Surrogate-model predictions

Formula, Functional, Remark, Work of separation per unit area [J/m²]
LaRu2(111) [Fd-3m]/NaI(100) [Fm-3m] interface, estimated r2SCAN+rVV10, this method failed a lab check: work of separation, 0.64